Estimated by a model fitted to DFT

crystal, symmetry, case, functional, remark, result
wurtzite GaN, P63mc, As on Ga's site next to Zr on Ga's site, ML-estimated HSE06 hybrid DFT, shallow levels aren't counted, (+/3+) transition level above the valence band 1.88 eV
diamond cubic Si, Fd-3m, interstitial Fe next to interstitial Li, ML-HSE06 hybrid DFT, shallow levels aren't counted, (+/2+) double donor level above the valence band 0.31 eV
2H-WSe2, P63/mmc, I on Se's site next to Re on W's site, ML-estimated HSE06 hybrid DFT, shallow levels aren't counted, (+/2+) double donor level above the valence band 0.53 eV
tetragonal SrTiO3, -, complex of Fe replacing Sr and N replacing O, ML-predicted HSE06 hybrid DFT, shallow levels aren't counted, (3+/4+) transition level above the valence band 1.45 eV
α-Al2O3, "R-3c, rhombohedral", complex of Si replacing Al and W replacing Al, estimated HSE06 hybrid DFT, shallow levels aren't counted, (2−/−) double acceptor level above the valence band 6.99 eV
cubic Sc2O3, -, complex of Nb replacing Sc and a Cl interstitial defect, estimated HSE06 hybrid DFT, shallow levels aren't counted, (2+/3+) triple donor level above the valence band 2.41 eV
m-ZrO2, -, complex of P replacing O and the O self-interstitial, ML-estimated HSE06 hybrid DFT, shallow levels aren't counted, (5+/7+) transition level above the valence band 0.6 eV
HfZrO4, "Pc, monoclinic", "complex of Al replacing Hf and Cd replacing Zr, ordered alloy", estimated HSE06 hybrid DFT, shallow levels aren't counted, (−/0) acceptor level above the valence band 0.96 eV
B4 ZnO, -, complex of Cl replacing O and Ti replacing Zn, ML-HSE06 hybrid DFT, shallow levels aren't counted, (2+/3+) triple donor level above the valence band 1.78 eV
zinc-blende SiGe, F-43m, "interstitial F next to interstitial N, an ordered alloy", surrogate HSE06 hybrid DFT, shallow levels aren't counted, (2−/0) transition level above the valence band 0.98 eV
hexagonal La2O3, P-3m1, Al on La's site next to Be on La's site, ML-HSE06 hybrid DFT, shallow levels aren't counted, (−/+) transition level above the valence band 1.2 eV
rutile SnO2, -, complex of Be replacing Sn and the O vacancy, surrogate HSE06 hybrid DFT, shallow levels aren't counted, (+/2+) double donor level above the valence band 0.41 eV
zinc-blende SiC, -, complex of Mg replacing C and vanadium replacing Si, surrogate HSE06 hybrid DFT, shallow levels aren't counted, (0/+) donor level above the valence band 0.84 eV
diamond-cubic Ge, -, complex of Zn at a substitutional site and Zn at a substitutional site, ML-estimated HSE06 hybrid DFT, shallow levels aren't counted, (4−/3−) transition level above the valence band 0.7 eV
h-BN, -, complex of Si replacing N and a Li interstitial defect, surrogate HSE06 hybrid DFT, shallow levels aren't counted, (+/2+) double donor level above the valence band 1.19 eV
Si2N2O, Cmc21, As on N's site next to Ca on Si's site, estimated HSE06 hybrid DFT, shallow levels aren't counted, (2−/−) double acceptor level above the valence band 3.72 eV
InGaZnO4, P2/m, "Li on In's site next to Si on In's site, an ordered alloy", ML-HSE06 hybrid DFT, shallow levels aren't counted, (+/2+) double donor level above the valence band 0.14 eV
m-HfO2, -, complex of F replacing O and a Cu interstitial defect, ML-estimated HSE06 hybrid DFT, shallow levels aren't counted, (2−/0) transition level above the valence band 5.37 eV
CaF2, Fm-3m, Cd on Ca's site next to interstitial Mn, estimated HSE06 hybrid DFT, shallow levels aren't counted, (−/0) acceptor level above the valence band 7.89 eV
rhombohedral LaAlO3, -, complex of Li replacing La and Mn replacing La, ML-estimated HSE06 hybrid DFT, shallow levels aren't counted, (+/2+) double donor level above the valence band 0.32 eV
alpha-quartz SiO2, P3221, Be on Si's site next to a vacancy of O, estimated HSE06 hybrid DFT, shallow levels aren't counted, (0/+) donor level above the valence band 1.7 eV
β-Si3N4, "P63/m, hexagonal", complex of Sn replacing Si and a C interstitial defect, ML-predicted HSE06 hybrid DFT, shallow levels aren't counted, (−/0) acceptor level above the valence band 3.43 eV
zinc-blende GaAs, F-43m, W on Ga's site next to interstitial C, ML-predicted HSE06 hybrid DFT, shallow levels aren't counted, (−/0) acceptor level above the valence band 1.08 eV
MgO, Fm-3m, "interstitial Fe next to interstitial vanadium (V, which isn't a vacancy)", ML-estimated HSE06 hybrid DFT, shallow levels aren't counted, (3+/4+) transition level above the valence band 2 eV